I-4 Ni3P(110) on Pm-3m BaSnO3(100) was studied in ML-r2SCAN+rVV10 (remark: this method failed a lab check), where its work per unit area to separate the interface into two free surfaces equals 1.8 J m⁻².